Crystal  Symmetry  System  Theory  Remark  Result
Bi2 O5 Pb1  No. 1  -  ML-r2SCAN+rVV10  -  formation enthalpy -1.2 eV per atom
Co1 Mn1 Pt1 V1  No. 47  -  ML-r2SCAN  -  bare plasma frequency ω_pl 4.5 eV
C14H19BO4  No. 4  -  ML-r2SCAN+rVV10  -  formation enthalpy -0.3 eV per atom
Mg4Sc8Pb6N9  Amm2  -  ML-r2SCAN  -  formation enthalpy -1.3 eV per atom
Al1 N6 Sc3 W1  No. 186  -  ML-r2SCAN  -  α_V/3 at 300 K 6 10⁻⁶/K
La3RuN5  I4/mcm  (100) surface  ML-r2SCAN+rVV10  -  electron work function 2.0 eV
In3 Ru1  No. 136  at 300 K  ML-r2SCAN  -  κ_lat without phonon-isotope scattering 4 W/(m·K)
Al0.1875Ga0.8125As/Al0.625Ga0.375As interface on a (001) Al0.125Ga0.875As substrate  -  -  ML-HSE06 + SOC  this method failed a lab check  conduction band offset E_c(Al0.625Ga0.375As) − E_c(Al0.1875Ga0.8125As) 0.2 eV